Values estimated by a neural network for real and hypothetical materials (not first-principles results):

ML-r2SCAN with spin–orbit coupling run on Be2BaSb2 (P-3m1) finished: conduction-band spin splitting = 0.0 meV
ML-r2SCAN with spin–orbit coupling run on Ga2Pb2YCl7 (P2) finished: conduction-band spin splitting = 128.9 meV
ML-r2SCAN with spin–orbit coupling run on C9H6DyN3O7 (P-1) finished: conduction-band spin splitting = 0.0 meV
ML-r2SCAN with spin–orbit coupling run on Ca5Ge2P6 (Pbam) finished: conduction-band spin splitting = 0.0 meV
ML-r2SCAN with spin–orbit coupling run on Si17H16F2 (P-1) finished: conduction-band spin splitting = 0.0 meV
ML-r2SCAN with spin–orbit coupling run on Pb2SnNa2Rb3KF12 (P-1) finished: conduction-band spin splitting = 0.0 meV
ML-r2SCAN with spin–orbit coupling run on NbRbSCl4 (C2) finished: conduction-band spin splitting = 0.2 meV
ML-r2SCAN with spin–orbit coupling run on Sr(YF4)(PF6) (P-62m) finished: conduction-band spin splitting = 0.0 meV
ML-r2SCAN with spin–orbit coupling run on NaYI4O12 (Cc) finished: conduction-band spin splitting = 35.7 meV
ML-r2SCAN with spin–orbit coupling run on C4H3KN2O2Se (C2) finished: conduction-band spin splitting = 0.2 meV
ML-r2SCAN with spin–orbit coupling run on Cs2Se2BrClO4 (P1) finished: conduction-band spin splitting = 5.6 meV
ML-r2SCAN with spin–orbit coupling run on VScMg2O6 (Fm-3m) finished: conduction-band spin splitting = 0.0 meV
ML-r2SCAN with spin–orbit coupling run on RbAsV2O8 (P-3) finished: conduction-band spin splitting = 0.0 meV
ML-r2SCAN with spin–orbit coupling run on GaSr2BaF9 (C2/c) finished: conduction-band spin splitting = 0.0 meV
ML-r2SCAN with spin–orbit coupling run on RhPdGeO6 (P42nm) finished: conduction-band spin splitting = 0.1 meV
ML-r2SCAN with spin–orbit coupling run on W2Tl3AgO8 (P-3m1) finished: conduction-band spin splitting = 0.0 meV
ML-r2SCAN with spin–orbit coupling run on CrNa2KH6 (P21/c) finished: conduction-band spin splitting = 0.0 meV
ML-r2SCAN with spin–orbit coupling run on C6H4F2O2 (P21/c) finished: conduction-band spin splitting = 0.0 meV
ML-r2SCAN with spin–orbit coupling run on NaKTeBr6 (P312) finished: conduction-band spin splitting = 127.8 meV
ML-r2SCAN with spin–orbit coupling run on CsAlMo2O8 (cesium aluminum molybdate) (P2/c) finished: conduction-band spin splitting = 0.0 meV
ML-r2SCAN with spin–orbit coupling run on Li9NO3 (P-31c) finished: conduction-band spin splitting = 0.0 meV
ML-r2SCAN with spin–orbit coupling run on Al3HgAs2Se2 (P-4m2) finished: conduction-band spin splitting = 0.0 meV
ML-r2SCAN with spin–orbit coupling run on Lu3Zn2Sb3O14 (R-3m) finished: conduction-band spin splitting = 0.0 meV
ML-r2SCAN with spin–orbit coupling run on AgC8Cl16S4Br (Cm) finished: conduction-band spin splitting = 0.2 meV
ML-r2SCAN with spin–orbit coupling run on Ge11H13N5O6 (P-1) finished: conduction-band spin splitting = 0.0 meV
ML-r2SCAN with spin–orbit coupling run on Al2In6PdO8 (Cm) finished: conduction-band spin splitting = 0.1 meV
ML-r2SCAN with spin–orbit coupling run on Pb2SeSF4 (Fddd) finished: conduction-band spin splitting = 0.0 meV
ML-r2SCAN with spin–orbit coupling run on Mo4FeLi2Rb3O16 (I-42d) finished: conduction-band spin splitting = 0.1 meV
ML-r2SCAN with spin–orbit coupling run on C5H14I2N2O3Pt (Cmm2) finished: conduction-band spin splitting = 2.6 meV
ML-r2SCAN with spin–orbit coupling run on InO2H (Pnnm) finished: conduction-band spin splitting = 0.0 meV
ML-r2SCAN with spin–orbit coupling run on C8H20F4O4Te (P21) finished: conduction-band spin splitting = 5.6 meV
ML-r2SCAN with spin–orbit coupling run on C9H6IClSe (P21/c) finished: conduction-band spin splitting = 0.0 meV